1. Bi$_{2}$S$_{2}$I$_{7}$ (No. 85): ML-r2SCAN+rVV10 E(VB) − E(VB−1) 0.003 eV
2. PaHS2 (R3m): ML-r2SCAN+rVV10 E(VB) − E(VB−1) 0.761 eV
3. HgMgTe$_{2}$ (No. 33): ML-r2SCAN E(VB) − E(VB−1) 0.002 eV
4. As2Sn3Se6 (R-3m): ML-r2SCAN+rVV10 E(VB) − E(VB−1) 0.355 eV
5. SrMg$_{3}$In$_{8}$Ge$_{4}$N$_{16}$ (No. 107): ML-r2SCAN E(VB) − E(VB−1) 0.008 eV
6. CsPb(LuF$_{4}$)$_{3}$ (No. 166): ML-r2SCAN E(VB) − E(VB−1) 1.016 eV
7. SnO(CO$_{3}$) (No. 46): ML-r2SCAN E(VB) − E(VB−1) 0.023 eV
8. C12H15ClN2O5 (P-1): ML-r2SCAN+rVV10 E(VB) − E(VB−1) 0.056 eV
9. Lu$_{2}$ScBi$_{3}$Se$_{9}$ (No. 69): ML-r2SCAN+rVV10 E(VB) − E(VB−1) 0.157 eV
10. CsGeIBr$_{2}$ (No. 4): ML-r2SCAN+rVV10 E(VB) − E(VB−1) 1.020 eV
11. LaLuSe$_{3}$ (No. 62): ML-r2SCAN+rVV10 E(VB) − E(VB−1) 0.108 eV
12. Na$_{3}$PaSe$_{4}$ (No. 65): ML-r2SCAN+rVV10 E(VB) − E(VB−1) 0.162 eV